ML-DFT-LDA gives SnNi₆Y in Fm3̄m, no. 225 an elastic shear modulus of 75 GPa.
ML-r²SCAN gives Cu₂BiSr₂FeO₇ in P4/mmm, no. 123 an elastic shear modulus of 60 GPa.
ML-r2SCAN+rVV10 predicts that VLiO₃ in C2/c, no. 15 has an elastic shear modulus of 22.9 GPa.
ML-r²SCAN gives GaAsO3 in P6322 an elastic shear modulus of 24.6 GPa.
ML-r²SCAN predicts that GaAl₆YC₅ in P4₂/mmc, no. 131 has an elastic shear modulus of 115 GPa.
ML-GGA-PBEsol predicts that Al₂Lu₃Nd₃N₂ in R3̄m, no. 166 has an elastic shear modulus of 59 GPa.
ML-r²SCAN predicts that IrPtSi2 in Pmc21 has an elastic shear modulus of 103 GPa.
ML-r²SCAN predicts that Sr₂LaNb₈Ge₆Pd₂Bi in P4/mmm, no. 123 has an elastic shear modulus of 40.5 GPa.
ML-r²SCAN predicts that Ni₂Al₄ZrLa₂ in Cm, no. 8 has an elastic shear modulus of 43.1 GPa.
ML-r2SCAN+rVV10 predicts that Sn₄GaAl₇S₄ in Pbam, no. 55 has an elastic shear modulus of 25.7 GPa.
ML-r²SCAN predicts that InY₃N₄ in P6₃22, no. 182 has an elastic shear modulus of 80 GPa.
ML-r²SCAN predicts that Sn₃Te in I4̄, no. 82 has an elastic shear modulus of 14.1 GPa.
ML-r²SCAN gives TaBa₂O₃P in Cmcm, no. 63 an elastic shear modulus of 52 GPa.
ML-r²SCAN gives Ru₃Gd₂Si₅ in Ibam, no. 72 an elastic shear modulus of 92 GPa.
ML-r²SCAN gives Zr6GeSb2S18 in C2/c an elastic shear modulus of 14.8 GPa.
ML-r²SCAN gives Ta₆Si₇ in R3̄m, no. 166 an elastic shear modulus of 117 GPa.
ML-r²SCAN gives Ag4SbSe4 in P21/c an elastic shear modulus of 11.1 GPa.
ML-r2SCAN+U gives Co₂ZnMn₅Y₂O₁₆ in Cm, no. 8 an elastic shear modulus of 72 GPa.
ML-r²SCAN gives W₄Ru₂Nb₁₃Ta₂ in P3m1, no. 156 an elastic shear modulus of 82 GPa.
ML-r²SCAN predicts that Pt₂PdTa in I4/mmm, no. 139 has an elastic shear modulus of 113 GPa.
ML-r²SCAN gives Zn₂PdY₈ in C2/m, no. 12 an elastic shear modulus of 23.0 GPa.
ML-r²SCAN gives Sn₂AlBa₂ in C2/m, no. 12 an elastic shear modulus of 18.8 GPa.
ML-r²SCAN gives Sc3Co2IrAg3 in P-62m an elastic shear modulus of 40.7 GPa.
ML-r2SCAN+rVV10 predicts that NdCsSe₂ in P6₃/mmc, no. 194 has an elastic shear modulus of 21.7 GPa.